These calculated values have been blurred a little, so none is exact.

Within the approximate r²SCAN+rVV10 with HSE06 band edges approximation, the Φ_Bn for the Bi (011̄2)/FeP₂ (010) contact (remark: this method failed a lab check: a barrier's change between two metals on one substrate) takes the value about 0.39 eV.
With the approximate r2SCAN meta-GGA functional, the metastable E(0/-1) - E_VBM for a strontium dopant on a zirconium site next to a strontium dopant on a zirconium site in monoclinic ZrO₂ (remark: the host may rearrange around Sr_Zr–Sr_Zr(0)) works out to about 0.74 eV.
For a system consisting of a carbon dopant on a nitrogen site next to a nitrogen vacancy in c-BN (remark: C_N–v_N can rearrange into a lower defect; v_N can rearrange into a lower defect), the approximate HSE06 hybrid DFT E_bind (isolated defects minus complex) for neutral defects is 4.8 eV.
In approximate r2SCAN meta-GGA, the E_seg per defect associated with a Σ27(552) grain boundary in Mo, second form, with C in hole 2 and C for its roomy atom is -0.55 eV.
[approximate r2SCAN meta-GGA] The highest saddle-point energy for solute jumps for the chromium–vacancy pair moving on the molybdenum sublattice in bcc Mo (Im3̄m) is 1.62 eV.
The total energy with the impurity replacing Ge in the interior of Ge minus that with it at the main interface site that approximate HSE06 hybrid DFT assigns to the Ge/Si(001) heterojunction with Be on an interfacial Ge or Si site (at a coverage of 1.69 × 10¹⁴ atoms cm⁻²) is -0.2 eV.
Density functional theory with approximate r2SCAN meta-GGA puts the minimum energy found with respect to the nearest pair for charge +1 and defect–defect distance 4.13 Å for N on O's site next to a vacancy of O in rutile SnO2 (P42/mnm) at about 0.42 eV.
If you need the E_bind (isolated defects minus complex) for (P(Si)–V(Si))⁰ formed from P(Si)⁺¹ + V(Si)⁻¹ for a phosphorus dopant on a silicon site next to a silicon vacancy in 4H-SiC (remark: P_Si–v_Si can rearrange into a lower defect; v_Si can rearrange into a lower defect), approximate HSE06 hybrid DFT gives about 0.9 eV.
Our approximate r²SCAN+rVV10 estimate of the separation work for Pb (001)/TiO2-terminated cubic perovskite-structured SrTiO₃ (001) (remark: this method failed a lab check: a work of adhesion's change between two substrates) is about 0.3 J m⁻².
The E_seg relative to the bulk that approximate r²SCAN (VASP, relaxed, force limit: 0.015, spin orbit: False) assigns to Sb for Ge in plane 5 (site 3, with 2 Ge and 2 Si as neighbours) at a contact of amorphous Ti0.50(Si,Ge)0.50 on Si0.5Ge0.5, sample 2 is -0.12 eV.
The approximate HSE06 hybrid DFT E_bind (isolated defects minus complex) for E_F at the VBM for a germanium dopant on an aluminum site next to an oxygen dopant on a nitrogen site in wurtzite AlN is about -1.11 eV.
We report the approximate r²SCAN+rVV10 ideal work of separation (W_sep) for Rb₂Se (111)/tetragonal PbTiO₃ (100) as about 0.20 J m⁻².
The E(solute at interface) − E(solute in bulk GaN) that approximate r2SCAN meta-GGA assigns to O_N at the In₀.₂₅Ga₀.₇₅N/GaN(0001) interface (at a coverage of 0.95 × 10¹⁴ atoms cm⁻²) is about -0.5 eV.
